Estimated by a model fitted to DFT

Calculations on the N_C substitutional defect directly beside the Ti-on-C substitution in diamond with surrogate HSE06 (remark: shallow levels aren't counted) yield a ε(+1/0) above the valence band maximum of 3.15 eV. Calculations on Sr occupying one Ga site with Y on the Ga sublattice as its nearest neighbour in β-Ga2O3 with estimated HSE06 yield a binding energy (positive if they attract) (between neutral defects) of 0.1 eV. Calculations on the Ca_Al-Si_Al pair in theta-Al2O3 with surrogate HSE06 yield a binding energy (positive if they attract) (Ca_Al(+1) + Si_Al(+1) → Ca_Al–Si_Al(+2)) of -0.11 eV. Calculations on As on W's site next to Ta on W's site in bulk 2H-WSe2 with surrogate HSE06 yield an equilibrium binding energy at mid-gap of -0.4 eV. With surrogate HSE06, we obtain for the V_N-V_N pair in wurtzite GaN a binding energy with the Fermi level at the valence band's top of -1.73 eV. Calculations on interstitial Hf atoms in charge state +2 in SiC (3C) with ML-predicted r2SCAN yield a migration barrier of 1.95 eV. With estimated HSE06, we obtain for the Zn_Al-Cr_i pair in 2H-AlN a stabilization energy of the pair in Zn_Al(-1) + Cr_i(0) → Zn_Al–Cr_i(-1) of 0.4 eV. Calculations on the Zn_Hf-V_Hf pair in HfZrO4 (Pc) (an ordered alloy) with ML-HSE06 (remark: shallow levels aren't counted) yield a transition level for -1/-2 relative to the VBM of 1.48 eV. Calculations on Cd substituting for Hf paired with N in place of one O atom in baddeleyite-type HfO2 with estimated HSE06 yield a binding energy at E_F = mid-gap of -0.54 eV. With ML-predicted r2SCAN, we obtain for interstitial C diffusion in ZrO2 (P42/nmc) (tetragonal, charge -2) an energy barrier for diffusion (excluding formation) of 1.66 eV. With estimated r2SCAN, we obtain for the Cu_In–V_In complex [-5] in In2O3 (Ia-3) (bixbyite) an energy barrier for diffusion (excluding formation) of 1.81 eV. Calculations on interstitially diffusing Ti with charge +1 in ZnSe (zinc-blende) with ML-predicted r2SCAN yield an activation energy for migration of 1.32 eV. With estimated HSE06, we obtain for an interstitial N atom in the first coordination shell of the Pt-on-Si substitution in c-Si (remark: shallow levels aren't counted) a (0/-1) level measured from the valence band maximum of 0.69 eV. Calculations on a single Cu interstitial immediately neighbouring an extra Cl atom between lattice sites in fluorite CaF2 with ML-estimated HSE06 (remark: shallow levels aren't counted) yield a thermodynamic charge transition level (+2/+1) from the valence band of 3.23 eV. With ML-r2SCAN, we obtain for Mn_Y bound to a nearest-neighbour Y vacancy [-4] in YOF (R-3m) (rhombohedral) a migration barrier of 2.71 eV. Calculations on substitutional Zn on the Si site directly beside the Si-on-N substitution in β-Si3N4 with surrogate HSE06 (remark: shallow levels aren't counted) yield a transition level above valence band (+1/0) of 2.48 eV. With ML-estimated HSE06, we obtain for N at a site normally held by O in the first coordination shell of the As-on-O substitution in hexagonal La2O3 (P-3m1) (remark: shallow levels aren't counted) a transition level for +1/0 relative to the VBM of 2.67 eV. Calculations on the +2 state of Se atom at an interstitial site in bixbyite Sc2O3 with ML-r2SCAN yield a migration barrier of 1.71 eV. Calculations on a vacancy of As next to interstitial Al in zinc-blende AlAs with surrogate HSE06 (remark: shallow levels aren't counted) yield a thermodynamic charge transition level (0/-1) from the valence band of 1.97 eV. Calculations on a Cr_i interstitial paired with an extra, interstitial iron atom in zinc-blende InP with ML-predicted HSE06 yield a pair binding energy at total charge 0 of 0.46 eV. Calculations on a complex of Ca at a La site and Si replacing a La atom in rhombohedral LaAlO3 (R-3c) with ML-predicted HSE06 (remark: shallow levels aren't counted) yield a CBM-referenced depth of ε(+2/+1) of 5.09 eV. With ML-HSE06, we obtain for W on the Mo sublattice directly beside interstitial Be in molybdenite (MoS2) (P63/mmc) (remark: shallow levels aren't counted) a location of ε(+2/+1) above the valence band edge of 0.86 eV. Calculations on Mg on Y's site next to Zn on Y's site in bixbyite Y2O3 with ML-predicted HSE06 (remark: shallow levels aren't counted) yield an energy of the 0/-1 transition above the valence band top of 1.47 eV. With ML-estimated HSE06, we obtain for a complex of F on the As site and a Se_As substitution in zinc-blende GaAs a binding energy of the +3 complex of -0.37 eV. Calculations on indium substituting for germanium paired with a Mg_Ge substitution in diamond-cubic Ge (Fd-3m) with ML-HSE06 (remark: shallow levels aren't counted) yield a ε(-1/-2) referenced to the valence band edge of 0.34 eV. With estimated HSE06, we obtain for the N_O substitutional defect as a nearest neighbour of one In atom in place of a host Zr atom in zircon, ZrSiO4 a pair binding energy (In_Zr(-1) + N_O(-1) → In_Zr–N_O(-2)) of -0.4 eV. Calculations on Zr_B with a neighbouring V_B carrying total charge -2 in BAs (zinc-blende) with ML-r2SCAN yield a migration enthalpy of 3.82 eV. Calculations on Re at a Ga site paired with a W_In substitution in crystalline InGaZnO4, with Ga and Zn ordered in rows with surrogate HSE06 yield a defect-pair binding energy for Re_Ga(+1) + W_In(+1) → Re_Ga–W_In(+2) of 0.04 eV. Calculations on one As atom in place of a host Zn atom and a single C atom replacing O side by side in wurtzite ZnO with ML-predicted HSE06 yield a binding energy (positive if they attract) (As_Zn(+1) + C_O(-1) → As_Zn–C_O(0)) of 1.92 eV. With estimated HSE06, we obtain for Zn at a site normally held by Ce directly beside Cu at a site normally held by Ce in fluorite CeO2 (remark: shallow levels aren't counted) a position of the +1/0 level above the VBM of 0.63 eV.